Surrogate-model predictions for known or invented materials:

Within ML-HSE06, on the structure from r2SCAN+U, monoclinic Mg3Zn6Cr2CoGe2O16 (space group Cm) is found to have an electronic contribution to the dielectric constant of 3.83.
Within ML-HSE, orthorhombic LaPbON (space group Pca21) is found to have an electronic contribution to the dielectric constant of 6.29.
Within ML-r2SCAN+U and HSE06, triclinic MgAl2CoAg2F12 (space group P-1) is found to have an electronic contribution to the dielectric constant of 2.17.
Within ML-r²SCAN, tetragonal SrAgTeF (space group P4/nmm) is found to have a high-frequency dielectric constant ε_∞ (r2SCAN) of 5.74.
monoclinic ZnAl3O5 (space group P21/c) was studied in ML-HSE, where its electronic contribution to the dielectric constant equals 3.59.
C12H32CaO19 (space group C2) was studied in ML-HSE, where its electronic contribution to the dielectric constant equals 2.29.
trigonal FrK2Re3O12 (space group P321) was studied in ML-PBE0, where its electronic contribution to the dielectric constant equals 2.34.
CuAl5S8 (space group F-43m) was studied in ML-r²SCAN, where its high-frequency dielectric constant ε_∞ (r2SCAN) equals 6.16.
Within ML-HSE, orthorhombic CsI (space group I212121) is found to have an electronic contribution to the dielectric constant of 2.81.
Within ML-r²SCAN, trigonal Ca6N3ICl2 (space group P-3m1) is found to have a high-frequency dielectric constant ε_∞ (r2SCAN) of 4.54.
Within ML-HSE, hexagonal CuAlO2 (space group P63/mmc) is found to have an electronic contribution to the dielectric constant of 4.59.
Within ML-r²SCAN, trigonal BaGe(VO4)2 (space group P-3) is found to have a high-frequency dielectric constant ε_∞ (r2SCAN) of 3.58.
Within ML-HSE, AlAsO4 (space group P3121) is found to have an electronic contribution to the dielectric constant of 2.51.
triclinic Ba16HfSn7S32 (space group P1) was studied in ML-r²SCAN, where its high-frequency dielectric constant ε_∞ (r2SCAN) equals 4.93.
Within ML-r²SCAN, rhombohedral Ca2TeS (space group R3m) is found to have a high-frequency dielectric constant ε_∞ (r2SCAN) of 3.90.
monoclinic Ag3Sc(AsO4)2 (space group C2/m) was studied in ML-HSE, where its electronic contribution to the dielectric constant equals 3.68.